Learned estimates of DFT results for real and hypothetical materials.

Q: What does ML-r²SCAN give for the Co-Pd-Zn compound CoPd3Zn4 (space group P4/mmm, No. 123)?
A: The shear modulus is 56 GPa.

Task: estimate the ML-r2SCAN+rVV10 result for Lu6Al2CuAgSe10S3 (space group I-4m2).
Answer: shear modulus 29.4 GPa

Task: estimate the ML-r²SCAN result for HfScRhGe2 (space group Pm).
Answer: shear modulus 67 GPa

Q: What does ML-r²SCAN give for Sr9La4Y2FeNi2 (space group Immm)?
A: The shear modulus is 11.5 GPa.